## O7H6AgN5 [P21/c, monoclinic]
ML-r2SCAN+rVV10 results
CBM effective mass: 7.1 m_0

## ZnVO3F [C2/m]
ML-r2SCAN+rVV10 results
CBM effective mass: 4.8 m_0

## BaGePa$_2$O$_8$ [P2$_1$/c, No. 14]
ML-r2SCAN+U results
CBM effective mass: 34 m_0

## NaTiO(AsO$_4$) [R3m, No. 160]
ML-r2SCAN+U results
CBM effective mass: 4.1 m_0

## Cs$_2$TiSeS$_2$ [Cmcm, No. 63]
ML-r2SCAN+rVV10 results
CBM effective mass: 1.07 m_0

## Fe$_3$Sb$_2$O$_4$I$_4$ [Cmce, No. 64]
ML-r2SCAN+U+rVV10 results
CBM effective mass: 2.22 m_0

## Rb$_2$CaSnTe$_4$ [I$\bar{4}$2m, No. 121]
ML-r2SCAN+rVV10 results
CBM effective mass: 0.47 m_0

## GaSi$_3$C$_3$N [Cm, No. 8]
ML-r2SCAN meta-GGA results
CBM effective mass: 0.39 m_0

## Zn(NO$_3$)$_2$·2H$_2$O [P2$_1$/c, No. 14]
ML-r2SCAN+rVV10 results
CBM effective mass: 6.9 m_0

## TaTiAlCuF$_{11}$ [Cm, No. 8]
ML-r2SCAN+U results
CBM effective mass: 13.7 m_0

## Co$_2$Nb$_2$O$_7$ [Cm, No. 8]
ML-r2SCAN+U results
CBM effective mass: 3.1 m_0

## C$_3$H$_5$S$_4$NaO$_6$ [P2$_1$/c, No. 14]
ML-r2SCAN+rVV10 results
CBM effective mass: 8.2 m_0

## NaRa$_4$CuO$_4$(CO$_3$)$_2$ [I$\bar{4}$2m, No. 121]
ML-r2SCAN meta-GGA results
CBM effective mass: 1.58 m_0

## Ni2W(CN)8 [I4/mcm, tetragonal]
ML-r2SCAN meta-GGA results
CBM effective mass: 2.19 m_0

## Mn$_2$Ge$_2$O$_7$ [Cmcm, No. 63]
ML-r2SCAN+U results
CBM effective mass: 2.37 m_0

## Rb$_2$Ce$_2$NpS$_6$ [C2/m, No. 12]
ML-r2SCAN+rVV10 results
CBM effective mass: 12.5 m_0

## P$_8$H$_{11}$BiO$_4$ [P$\bar{1}$, No. 2]
ML-r2SCAN+rVV10 results
CBM effective mass: 1.95 m_0

## (PtF$_2$)(IF$_5$) [I4/m, No. 87]
ML-r2SCAN+rVV10 results
CBM effective mass: 2.56 m_0

## SrReO$_3$ [P$\bar{1}$, No. 2]
ML-r2SCAN+U results
CBM effective mass: 3.0 m_0

## Mn$_7$ZnSb$_2$Te$_2$O$_{18}$ [C2/c, No. 15]
ML-r2SCAN+U results
CBM effective mass: 0.43 m_0

## Cs2Na2ZrTe4 [C2/m]
ML-r2SCAN+rVV10 results
CBM effective mass: 0.82 m_0

## Ra3Sr3Si2Sn2O14 [C2]
ML-r2SCAN meta-GGA results
CBM effective mass: 0.41 m_0

## K$_6$SrHfS$_6$ [Pc, No. 7]
ML-r2SCAN+rVV10 results
CBM effective mass: 0.79 m_0

## InSe$_2$ [C2/m, No. 12]
ML-r2SCAN+rVV10 results
CBM effective mass: 0.190 m_0

## C$_{12}$H$_{10}$Cl$_2$NaN$_2$O$_4$ [P$\bar{1}$, No. 2]
ML-r2SCAN+rVV10 results
CBM effective mass: 7.6 m_0

## KRbVF$_5$ [P2$_1$/m, No. 11]
ML-r2SCAN+U results
CBM effective mass: 42 m_0

## SrHgAl$_2$Si$_2$N$_6$ [P1, No. 1]
ML-r2SCAN meta-GGA results
CBM effective mass: 0.43 m_0

## C10H12IN3O6Br [P21/m]
ML-r2SCAN+rVV10 results
CBM effective mass: 7.0 m_0

## Fr$_2$BaCl$_4$ [I4/mmm, No. 139]
ML-r2SCAN meta-GGA results
CBM effective mass: 0.42 m_0

## ordered CdSiAs$_{0.5}$P$_{1.5}$ [C2, No. 5]
ML-r2SCAN meta-GGA results
CBM effective mass: 0.33 m_0

## NaCdAlF6 [P6322]
ML-r2SCAN+rVV10 results
CBM effective mass: 0.60 m_0

## AsO(PO$_4$) [C2/c, No. 15]
ML-HSE06 with spin-orbit coupling where it matters, over all directions results
CBM effective mass: 0.57 m_0